{"compound": "monolayer Bi2Se3 on Ru(10-11)", "method": "ML-r2SCAN+rVV10", "unrelaxed work of separation W_sep [J m⁻²]": 4.14}